Be4 Na1 Sb3 [R-3m]
functional: ML-r2SCAN shifted to the HSE06 gap
ordinary refractive index at 589 nm: 3.94

Al2 Po1 Te2 [I41md]
functional: ML-r2SCAN+rVV10 shifted to the HSE06 gap
ordinary refractive index at 589 nm: 3.02

Ni2 O4 Ti1 [P4122]
functional: ML-r2SCAN shifted to the HSE06 gap
ordinary refractive index at 589 nm: 2.28

Br7 N1 Ni2 Np1 Sr1 [I41md]
functional: ML-r2SCAN+rVV10 shifted to the HSE06 gap
ordinary refractive index at 589 nm: 2.13